Q: What does ML-HSE06 with spin–orbit coupling give for In0.3125Ga0.6875Sb/In0.5625Al0.4375Sb on AlSb(110) (remark: this method failed a lab check)?
A: The electron barrier from the first layer into the second is 0.4 eV.

Task: estimate the ML-HSE06 with spin–orbit coupling result for the junction between In₀.₁₈₇₅Al₀.₆₂₅Ga₀.₁₈₇₅N and In₀.₀₆₂₅Al₀.₆₂₅Ga₀.₃₁₂₅N on In₀.₃₁₂₅Ga₀.₆₈₇₅N(0001) (remark: this method failed a lab check).
Answer: electron barrier from the first layer into the second 0.3 eV

Q: What does ML-HSE06 with spin–orbit coupling give for the junction between InAs₁₋ₓPₓ (x = 0.375) and InₓAl₁₋ₓAs (x = 0.3125) on GaAs(001) (remark: this method failed a lab check)?
A: The electron barrier from the first layer into the second is 0.7 eV.

Q: What does ML-HSE06 with spin–orbit coupling give for In0.1875Al0.625Ga0.1875As/In0.3125Al0.4375Ga0.25As0.625P0.375 on AlAs0.625P0.375(001) (remark: this method failed a lab check)?
A: The electron barrier from the first layer into the second is 0.0 eV.

Task: estimate the ML-HSE06 with spin–orbit coupling result for the junction between Zn₀.₉₃₇₅Cd₀.₀₆₂₅S₀.₃₇₅Se₀.₆₂₅ and GaAs₁₋ₓPₓ (x = 0.4375) on GaAs(001) (remark: this method failed a lab check).
Answer: electron barrier from the first layer into the second 0.2 eV

Q: What does ML-HSE06 with spin–orbit coupling give for the junction between Si₁₋ₓGeₓ (x = 0.125) and In₀.₁₂₅Al₀.₆₂₅Ga₀.₂₅As on InP(110) (remark: this method failed a lab check)?
A: The electron barrier from the first layer into the second is 0.7 eV.

Q: What does ML-HSE06 with spin–orbit coupling give for the junction between InₓGa₁₋ₓAs (x = 0.6875) and MgSe on InAs(001) (remark: this method failed a lab check)?
A: The electron barrier from the first layer into the second is 1.3 eV.

Q: What does ML-HSE06 with spin–orbit coupling give for Zn0.1875Mg0.8125S/Ge0.9375Sn0.0625 on InP(001) (remark: this method failed a lab check)?
A: The electron barrier from the first layer into the second is -0.8 eV.

Q: What does ML-HSE06 with spin–orbit coupling give for the junction between Al₀.₂₅Ga₀.₇₅As₀.₅₆₂₅P₀.₁₈₇₅Sb₀.₂₅ and AlAs on GaAs(001) (remark: this method failed a lab check)?
A: The electron barrier from the first layer into the second is -0.2 eV.

Q: What does ML-HSE06 with spin–orbit coupling give for the junction between InₓGa₁₋ₓP (x = 0.5) and GaAs₁₋ₓPₓ (x = 0.625) on GaAs(001) (remark: this method failed a lab check)?
A: The electron barrier from the first layer into the second is 0.0 eV.

Q: What does ML-HSE06 with spin–orbit coupling give for the junction between InₓAl₁₋ₓAs (x = 0.5625) and InₓGa₁₋ₓAs (x = 0.6875) on InP(110) (remark: this method failed a lab check)?
A: The electron barrier from the first layer into the second is -0.5 eV.

Q: What does ML-HSE06 with spin–orbit coupling give for the junction between HgₓMg₁₋ₓS (x = 0.1875) and AlP on GaP(001) (remark: this method failed a lab check)?
A: The electron barrier from the first layer into the second is 0.0 eV.

Q: What does ML-HSE06 with spin–orbit coupling give for InP0.6875Sb0.3125/In0.5625Al0.4375As on InP(001) (remark: this method failed a lab check)?
A: The electron barrier from the first layer into the second is 0.2 eV.

Q: What does ML-HSE06 with spin–orbit coupling give for In0.3125Ga0.6875As/In0.75Al0.25As0.5P0.5 on InP(001) (remark: this method failed a lab check)?
A: The electron barrier from the first layer into the second is 0.4 eV.

Q: What does ML-HSE06 with spin–orbit coupling give for the junction between Si₀.₁₅₆₂₅Ge₀.₇₅Sn₀.₀₉₃₇₅ and Si on Si(001) (remark: this method failed a lab check)?
A: The electron barrier from the first layer into the second is -0.2 eV.

Q: What does ML-HSE06 with spin–orbit coupling give for the junction between AlₓGa₁₋ₓSb (x = 0.75) and InP on InP(001) (remark: this method failed a lab check)?
A: The electron barrier from the first layer into the second is -0.6 eV.

Q: What does ML-HSE06 with spin–orbit coupling give for Al0.125Ga0.875As0.5625Sb0.4375/GaAs0.5P0.5 on InP(001) (remark: this method failed a lab check)?
A: The electron barrier from the first layer into the second is -0.1 eV.

Q: What does ML-HSE06 with spin–orbit coupling give for the junction between GaSb and CdSe₁₋ₓTeₓ (x = 0.125) on InP(110) (remark: this method failed a lab check)?
A: The electron barrier from the first layer into the second is -0.7 eV.

Task: estimate the ML-HSE06 with spin–orbit coupling result for the junction between In₀.₁₈₇₅Ga₀.₈₁₂₅As₀.₂₅Sb₀.₇₅ and In₀.₅Ga₀.₅As₀.₈₇₅Sb₀.₁₂₅ on InP(001) (remark: this method failed a lab check).
Answer: electron barrier from the first layer into the second -0.5 eV

Q: What does ML-HSE06 with spin–orbit coupling give for the junction between Si₁₋ₓGeₓ (x = 0.34375) and InₓAl₁₋ₓP (x = 0.0625) on Al₀.₃₇₅Ga₀.₆₂₅P(001) (remark: this method failed a lab check)?
A: The electron barrier from the first layer into the second is -0.2 eV.

Q: What does ML-HSE06 with spin–orbit coupling give for the junction between AlₓGa₁₋ₓAs (x = 0.375) and Al₀.₁₈₇₅Ga₀.₈₁₂₅As₀.₅P₀.₅ on Al₀.₃₇₅Ga₀.₆₂₅P(001) (remark: this method failed a lab check)?
A: The electron barrier from the first layer into the second is 0.0 eV.

Task: estimate the ML-HSE06 with spin–orbit coupling result for the junction between Al₀.₉₃₇₅Ga₀.₀₆₂₅As₀.₅₆₂₅P₀.₄₃₇₅ and Ge₁₋ₓSnₓ (x = 0.09375) on In₀.₂₅Ga₀.₇₅As(001) (remark: this method failed a lab check).
Answer: electron barrier from the first layer into the second 0.0 eV

Q: What does ML-HSE06 with spin–orbit coupling give for the junction between In₀.₁₈₇₅Ga₀.₈₁₂₅As₀.₆₂₅Sb₀.₃₇₅ and MgS₁₋ₓTeₓ (x = 0.75) on In₀.₇₅Al₀.₂₅As(001) (remark: this method failed a lab check)?
A: The electron barrier from the first layer into the second is 1.1 eV.

Q: What does ML-HSE06 with spin–orbit coupling give for the junction between InP and InₓAl₁₋ₓSb (x = 0.625) on AlSb(001) (remark: this method failed a lab check)?
A: The electron barrier from the first layer into the second is 0.8 eV.